Estimates for ideal, clean interfaces

| Crystal | Functional | Work of interfacial separation [J m⁻²] |
|---|---|---|
| cubic PtP2(110) grown on cubic Si(100) | surrogate r2SCAN+rVV10 | 2.4 |